Estimates, from a fitted model

# ML-estimated energy gap [eV]; ML-estimated melting temperature [K]; ML-estimated Debye temperature θ_D [K]; ML-estimated energy of formation [eV atom⁻¹]
KRhI4: 1.5, 700, 121, -0.73
CdO0.98F0.02: 2.5, 1600, 341, -1.34
ZrSi0.95Ge0.05O4: 7.0, 2100, 712, -3.49
Cu3As0.86Sb0.14S4: 1.2, 950, 326, -0.24
Ga0.95In0.05Mo4Se8: 0.55, 1500, 277, -0.73
Dy3YbS6: 1.9, 1900, 275, -2.31
MgAg4Sn3TeSe8: 1.0, 970, 172, -0.42
Rb1.4Cs0.6TeBr6: 2.1, 930, 125, -1.16